{"compound": "Ta0.48Lu0.28La0.24O1.98 glass", "method": "ML-r2SCAN", "remark": "a learned potential made the glass", "static dielectric constant": 18.8}
{"compound": "As2BeK2Rb2", "space_group": "R-3m, rhombohedral", "method": "ML-r2SCAN+rVV10", "remark": "without LO-TO splitting", "highest zone-center phonon frequency [cm⁻¹]": 803}
{"compound": "La12C2Se9O", "space_group": "P2/c", "method": "ML-r2SCAN", "bulk modulus [GPa]": 73}
{"compound": "MnCrF7", "space_group": "P-1", "method": "ML-r2SCAN+U", "hole mass [m_e]": 8.6}